trigonal Er2CF2(0001) surface (space group No. 164), from the bulk band edges | ML-r2SCAN (remark: 4f levels left out) | ionization energy: 4.0 eV
monoclinic Pr3O5F3(100) surface (space group No. 5), from the bulk band edges | ML-HSE06 (remark: 4f levels left out) | ionization energy: 6.4 eV
Sr(H2SO4)2(HSO4)2 (space group P-1), (001) surface, from the bulk band edges | ML-HSE06 | ionization energy: 9.4 eV
monoclinic NiCu(SO4)2(010) surface (space group No. 12), from the bulk band edges | ML-HSE06 | ionization energy: 9.5 eV
trigonal SrCu2GeS4(0001) surface (space group No. 154), from the bulk band edges | ML-r2SCAN | ionization energy: 3.8 eV
monoclinic Rb2Bi(TeO4)2·6H2O(010) surface (space group No. 14), from the bulk band edges | ML-r2SCAN+U | ionization energy: 5.5 eV
hexagonal Sr3(AlO3)P(10-11) surface (space group No. 194), from the bulk band edges | ML-HSE06 | ionization energy: 3.0 eV
hexagonal BaGe4O9(10-11) surface (space group No. 188), from the bulk band edges | ML-r2SCAN | ionization energy: 7.6 eV
orthorhombic Y2Te3(100) surface (space group No. 62), from the bulk band edges | ML-r2SCAN+rVV10 | ionization energy: 5.3 eV
monoclinic CuFeV4O12(11-1) surface (space group No. 5), from the bulk band edges | ML-r2SCAN | ionization energy: 6.6 eV
tetragonal AgBiNi2F8(112) surface (space group No. 97), from the bulk band edges | ML-r2SCAN | ionization energy: 6.7 eV
CuMgSi2O6 (space group P21/c), (11-3) surface, from the bulk band edges | ML-HSE06 | ionization energy: 8.3 eV
LaGdTi2O7 (space group P21), (001) surface, from the bulk band edges | ML-HSE06 | ionization energy: 7.2 eV
BaAs2S4 (space group P1), (001) surface, from the bulk band edges | ML-r2SCAN+rVV10 | ionization energy: 5.4 eV
orthorhombic SnPbO4(010) surface (space group No. 65), from the bulk band edges | ML-r2SCAN | ionization energy: 7.9 eV
orthorhombic BaLaAgSe3(201) surface (space group No. 63), from the bulk band edges | ML-HSE06 | ionization energy: 5.0 eV